ML-r²SCAN predicts that Pt<sub>2</sub>Ge in contact with Ga<sub>2</sub>AsP (110) has an interface energy per unit area of 0.36 J/m². ML-r²SCAN gives TaPd<sub>2</sub> in contact with Ga<sub>2</sub>AsSb (110) an interface energy per unit area of 0.36 J/m². ML-r²SCAN gives TiPdGe in contact with β-Ga<sub>2</sub>O<sub>3</sub> (100) an interface energy per unit area of -1.14 J/m². ML-r²SCAN gives YGa<sub>2</sub> in contact with 4H-SiC (000-1) an interface energy per unit area of 1.69 J/m². ML-r²SCAN gives Zr<sub>3</sub>Au in contact with AlGaAs<sub>2</sub> (001) an interface energy per unit area of -0.28 J/m². ML-r²SCAN predicts that Rh<sub>3</sub>Te<sub>2</sub> in contact with 3C-SiC (110) has an interface energy per unit area of 1.27 J/m². ML-r²SCAN gives ZrGa<sub>2</sub> in contact with GaAs (100) an interface energy per unit area of 0.69 J/m². ML-r²SCAN predicts that Ti<sub>5</sub>Ge<sub>3</sub> in contact with Ga<sub>2</sub>AsP (110) has an interface energy per unit area of 0.44 J/m². ML-r²SCAN predicts that Ni<sub>2</sub>In<sub>3</sub> in contact with diamond (100) has an interface energy per unit area of 4.54 J/m². ML-r²SCAN predicts that PtCoO<sub>2</sub> in contact with Si (100) has an interface energy per unit area of -4.82 J/m². ML-r²SCAN predicts that MnSi on InAlAs2(110) has an interface energy per unit area of 2.17 J/m². ML-r²SCAN predicts that Ti<sub>2</sub>N in contact with InGaAs<sub>2</sub> (110) has an interface energy per unit area of 0.92 J/m². ML-r²SCAN predicts that YAu in contact with InAlP<sub>2</sub> (110) has an interface energy per unit area of -0.48 J/m². ML-r²SCAN predicts that V<sub>3</sub>Sn in contact with Cd<sub>2</sub>SeTe (110) has an interface energy per unit area of 0.91 J/m². ML-r²SCAN predicts that FePt in contact with β-Ga<sub>2</sub>O<sub>3</sub> (001) has an interface energy per unit area of 2.25 J/m². ML-r²SCAN gives AuCu<sub>3</sub> in contact with AlGaSb<sub>2</sub> (110) an interface energy per unit area of 0.63 J/m².